Throughout this document, values are a machine-learned model's estimates of what the named functional would produce, not calculations or measurements. Some random noise has been added.

For the Na (110)/LaAlO₃ (101̄0) stack with F at 10.7 atoms per nm² between the layers (remark: this method failed a lab check: a work of adhesion's change between two substrates), the relaxed separation energy per unit area at the estimated r²SCAN+rVV10 level of theory is 0.8 J/m2.
For NbO (110) covered first with 8.0 B atoms per square nanometre and then with Ti (0001) (remark: not checked against measurements), we find the estimated r2SCAN interfacial work of separation to be 4.0 J/m2.
This section concerns the Cu₃Au (111)/IrO₂ (110) interface with an amount of S equivalent to 0.25 ML (remark: not checked against measurements), whose relaxed separation work (lower of the values for leaving the impurity on the film or on the substrate) in estimated r2SCAN is 1.1 J/m2.
Note that the estimated r2SCAN relaxed adhesion energy (work per area to split the interface, minimized over which surface keeps the impurity) for Os (0001) on β-gallia-structured Ga₂O₃ (100) with a sheet density of 1.4e15 Si atoms per cm² between them (remark: not checked against measurements) is about 0.2 J/m2.
Result for the NiAl (110)/B-ended ZrB₂ (0001) interface with 9.2e14 atoms/cm² of S (remark: not checked against measurements), estimated r2SCAN level, impurity-modified work of separation: about 0.5 J/m2.
The estimated r²SCAN+rVV10 result for the relaxed film-substrate work of separation of the Mo (110)/CoSi (110) stack with C at 9.8 atoms per nm² between the layers (remark: this method has passed no lab check, and failed one on pairs that react) is about 2.92 J/m2.
When the Re (0001)-on-YVO₄ (100) interface carrying an amount of Al equivalent to 0.36 ML (remark: this method failed a lab check: a work of adhesion's change between two substrates) is treated with estimated r²SCAN+rVV10, the film-substrate work of separation (including relaxation, with the impurity remaining on the surface where it is more stable) is about 1.0 J/m2.
The estimated r2SCAN result for the relaxed adhesion energy (work per area to split the interface, minimized over which surface keeps the impurity) of a layer of Sn (100) on a substrate of V-ended SrVO₃ (001) with Cl at 8.2 atoms per nm² sandwiched between them (remark: not checked against measurements) is about 0.4 J/m2.
The short answer is that the estimated r²SCAN+rVV10 film-substrate work of separation (including relaxation, with the impurity remaining on the surface where it is more stable) for the Rh (001)/β-silicon nitride-structured Si₃N₄ (0001) interface after the addition of an amount of H equivalent to 0.80 ML (remark: this method failed its lab check) is about 1.75 J/m2.
Modelling Ru (0001) on PbO (001) with a sheet density of 4.2e14 H atoms per cm² trapped beneath the film (remark: this method failed a lab check: a work of adhesion's change between two substrates) with estimated r²SCAN+rVV10, one finds that the work of adhesion (energy per area to part the interface into relaxed surfaces, leaving the impurity where the energy is lower) is 0.9 J/m2.
In estimated r²SCAN+rVV10, the relaxed film-substrate work of separation associated with the Rh (001)-on-polar orthorhombic hafnia-structured HfO₂ (100) interface carrying H at a dose of 3.0e14 cm^-2 (remark: this method failed a lab check: a work of adhesion's change between two substrates) is about 1.7 J/m2.
The entry for an overlayer of CuPd (110) on WO₂ (100) with N at an areal density of 3.6 nm^-2 at the buried interface (remark: this method has passed no lab check, and failed one on pairs that react) records the estimated r²SCAN+rVV10 relaxed separation work as 1.9 J/m2.
